Surrogate-model predictions

[ML-predicted r²SCAN+rVV10] 1T-PtTe₂(0001) on a tetragonal BaWO₄(101) substrate (remark: this method failed a lab check: work of separation): work of separation = 0.28 J/m2
[ML-predicted r²SCAN+rVV10] chalcopyrite CuAlTe₂(110) on a trigonal Te(101̄0) substrate: work of separation = 0.47 J/m2
[ML-predicted r²SCAN+rVV10] In(101)–NbSi₂(112̄1) (C40 type) interface (remark: this method has passed no lab check, and failed one on pairs that react): work of separation = 1.88 J/m2
[ML-predicted r²SCAN+rVV10] fcc Ag(100) on a cubic FeCo(110) substrate: work of separation = 2.75 J/m2
[ML-predicted r²SCAN+rVV10] orthorhombic Ta₅B₆(010) on a fcc Pt(111) substrate: work of separation = 5.76 J/m2
[ML-predicted r²SCAN+rVV10] fluorite-type PtIn₂(111) on a cubic GaSb(111)B substrate (remark: this method failed a lab check: work of separation): work of separation = 1.26 J/m2
[ML-predicted r²SCAN+rVV10] orthorhombic Nb₂C(100) on a tetragonal YB₄(110) substrate: work of separation = 3.69 J/m2
[ML-predicted r²SCAN+rVV10] cubic MgAl₂O₄(111) on a trigonal ZrSe₂(0001) substrate: work of separation = 0.81 J/m2
[ML-predicted r²SCAN+rVV10] MAX-phase V₂GaC(0001) on a L12 CuAu₃(111) substrate: work of separation = 4.46 J/m2
[ML-predicted r²SCAN+rVV10] Pb(111) on MoN-ended MoN(11−20) (δ-MoN structure) (remark: this method has passed no lab check, and failed one on pairs that react): work of separation = 1.73 J/m2
[ML-predicted r²SCAN+rVV10] cubic BaSnO₃(110) on a cubic Sc₄C₃(110) substrate: work of separation = 2.94 J/m2
[ML-predicted r²SCAN+rVV10] orthorhombic ScGe(010) on a hexagonal Re(101̄1) substrate: work of separation = 3.87 J/m2
[ML-predicted r²SCAN+rVV10] orthorhombic Ag₂SiO₃(001) on an orthorhombic Rb₂ZnCl₄(001) substrate: work of separation = 0.56 J/m2
[ML-predicted r²SCAN+rVV10] P63/mmc AuSn(10-10) on Pnma IrGe(001): work of separation = 2.16 J/m2
[ML-predicted r²SCAN+rVV10] rhombohedral CuAlO₂(011̄2) on an orthorhombic YF₃(010) substrate: work of separation = 0.62 J/m2
[ML-predicted r²SCAN+rVV10] P63/mmc Ho(0001) on Cmce KO(110) (remark: this method failed a lab check: work of separation): work of separation = 2.88 J/m2
[ML-predicted r²SCAN+rVV10] cubic Ge(110) on a tetragonal AlGaAs₂(100) [zincblende (110)] substrate: work of separation = 2.14 J/m2
[ML-predicted r²SCAN+rVV10] cubic CsBr(100) on a trigonal SrMg₂N₂(0001) substrate: work of separation = 0.25 J/m2
[ML-predicted r²SCAN+rVV10] δ-Ni₂Si(100) on a tetragonal Mo₅Si₃(110) substrate: work of separation = 4.49 J/m2
[ML-predicted r²SCAN+rVV10] tetragonal MnGa(001) on a double perovskite Ca₃WO₆(010) substrate (remark: this method failed a lab check: work of separation): work of separation = 1.84 J/m2
[ML-predicted r²SCAN+rVV10] fcc Pb(100) on a tetragonal Ca₄Sb₂O(001) substrate (remark: this method failed a lab check: work of separation): work of separation = 0.58 J/m2
[ML-predicted r²SCAN+rVV10] cubic LaZn(100) on a cubic Si(110) substrate (remark: this method failed a lab check: work of separation): work of separation = 2.93 J/m2
[ML-predicted r²SCAN+rVV10] tetragonal MnIr(110) on an orthorhombic Mo₂C(101) substrate: work of separation = 4.25 J/m2
[ML-predicted r²SCAN+rVV10] R-3m MoB2(10-14) on P6/mmm YbSi2(10-11): work of separation = 2.56 J/m2
[ML-predicted r²SCAN+rVV10] Im-3m Ta(100) on Fm-3m LiF(100) (remark: this method failed a lab check: work of separation): work of separation = 0.38 J/m2
[ML-predicted r²SCAN+rVV10] orthorhombic Ag₃Sn(100) on a hexagonal Ho(0001) substrate: work of separation = 2.53 J/m2
[ML-predicted r²SCAN+rVV10] C2/c Ta6S(10-1) on I4/mcm CoSn2(101): work of separation = 2.77 J/m2
[ML-predicted r²SCAN+rVV10] rhombohedral GeSb₂Te₄(0001) on a scheelite-type CaZnF₄(112) substrate: work of separation = 0.27 J/m2
[ML-predicted r²SCAN+rVV10] B₂₇-TiB(001) on a monoclinic LuNbO₄(110) substrate (remark: this method failed a lab check: work of separation): work of separation = 2.58 J/m2
[ML-predicted r²SCAN+rVV10] orthorhombic YGe(111) on a tetragonal Pd₄Se(110) substrate: work of separation = 3.37 J/m2
[ML-predicted r²SCAN+rVV10] cubic LaRh₂(111) on a tetragonal YSi₂(001) substrate: work of separation = 3.36 J/m2
[ML-predicted r²SCAN+rVV10] Pt(001)–AlF₃(112̄0) (rhombohedral trifluoride type) interface (remark: this method failed a lab check: a work of adhesion's change between two substrates): work of separation = 0.28 J/m2